tetragonal Ta9Cu7PtRh in P4/nmm, no. 129 | ML-r2SCAN meta-GGA | D(EF): 0.578 per eV per atom
monoclinic ErInTa2O8 in C2/m, no. 12 | ML-r2SCAN shifted to the HSE06 gap | Abbe coefficient: 38.1
monoclinic BaMn2O4 in P2_1/c, no. 14 | ML-r2SCAN+U | E(lowest non-FM order) − E(FM): -68 meV per magnetic atom
orthorhombic La6Mn4Co2Si11 in Cmm2, no. 35 | ML-r2SCAN meta-GGA | rms Fermi velocity ⟨v_F²⟩^(1/2): 1.81 ×10⁵ m/s